Estimates for ideal, clean interfaces

1. Cmcm ZrSi2(010) on P63/mmc LaSeF(10-10): estimated r2SCAN+rVV10 (remark: this method failed a lab check: work of separation) interface separation energy 1 J/m²
2. hexagonal La(0001)/hexagonal LiO(0001) junction: estimated r2SCAN+rVV10 (remark: this method failed a lab check: work of separation) interface separation energy 9.1 J/m²